La2GaN3 [#15] | ML-r²SCAN | bulk modulus K: 129 GPa
Ta6V6Ga3C8 [#193] | ML-r²SCAN | bulk modulus K: 232 GPa
LuYSi2 [#55] | ML-r²SCAN | bulk modulus K: 94 GPa
Mn4La5Si3 [P4mm] | ML-r2SCAN+rVV10 | bulk modulus K: 51.8 GPa
LaPd4Cd3 [#139] | ML-r²SCAN | bulk modulus K: 104 GPa
Sr8Mg21Sc3In8 [#59] | ML-r²SCAN | bulk modulus K: 35.4 GPa
Al3Nb5 [#229] | ML-r²SCAN | bulk modulus K: 156 GPa
Co4As5 [#139] | ML-r²SCAN | bulk modulus K: 141 GPa
K2HfBeAl2N14 [#2] | ML-r²SCAN | bulk modulus K: 32.3 GPa
GaTh3N2 [#194] | ML-GGA-PBEsol | bulk modulus K: 119 GPa
BiSe [Pm] | ML-r2SCAN+rVV10 | bulk modulus K: 30.6 GPa
BaIrGa2 [#194] | ML-r²SCAN | bulk modulus K: 72 GPa
BeRh3O4 [#223] | ML-r²SCAN | bulk modulus K: 238 GPa
CaRh6Ge3Si [#187] | ML-r²SCAN | bulk modulus K: 192 GPa
Li3NbSn3Rh6Au3 [#129] | ML-r²SCAN | bulk modulus K: 138 GPa
Li5NiO4 [#41] | ML-r2SCAN+U | bulk modulus K: 86 GPa
Zr3BiAt2Ru4Au2 [Fmmm] | ML-r2SCAN+rVV10 | bulk modulus K: 65 GPa
Fe16CP15 [#8] | ML-GGA-PBEsol | bulk modulus K: 231 GPa
ScTi2B4C [#166] | ML-r²SCAN | bulk modulus K: 233 GPa
In2SnTeO8 [Cmmm] | ML-r²SCAN | bulk modulus K: 183 GPa
CsPrS2 [#194] | ML-r2SCAN+rVV10 | bulk modulus K: 43.3 GPa
Zr5Ge4 [#2] | ML-r²SCAN | bulk modulus K: 129 GPa
Nd4SmN4 [#12] | ML-r²SCAN | bulk modulus K: 107 GPa
Cs3AsS3 [#198] | ML-r2SCAN+rVV10 | bulk modulus K: 14.5 GPa
LuCu4AsP2 [#2] | ML-r²SCAN | bulk modulus K: 113 GPa
Na2CaThSe4 [#10] | ML-r2SCAN+rVV10 | bulk modulus K: 39.3 GPa
La4MgRh [#216] | ML-r²SCAN | bulk modulus K: 41.6 GPa
LiBaMg2MnO4(PO4)2 [#147] | ML-r2SCAN+rVV10 | bulk modulus K: 65 GPa
AuWSe3 [#11] | ML-r2SCAN+rVV10 | bulk modulus K: 46.5 GPa
C8H21Cl2NOPdS2 [#2] | ML-r2SCAN+rVV10 | bulk modulus K: 11.9 GPa
Li3Be3Sb2P [P4/nmm] | ML-r²SCAN | bulk modulus K: 52 GPa
SrZn4Ga3 [P-6m2] | ML-GGA-PBEsol | bulk modulus K: 65 GPa